Estimated by a model fitted to DFT

crystal	space group	case	theory	migration enthalpy [eV]
SiC	P63mc	+3 state of the Cr interstitial, 4H	surrogate r2SCAN	3